Task: estimate the ML-r²SCAN with HSE06 band edges result for a dicobalt boride contact on 6H-SiC(0001) (remark: this method failed a lab check).
Answer: electron barrier 1.08 eV

Q: What does ML-r²SCAN with HSE06 band edges give for a lutetium contact on zinc oxide (000-1) (remark: this method failed a lab check)?
A: The electron barrier is -0.08 eV.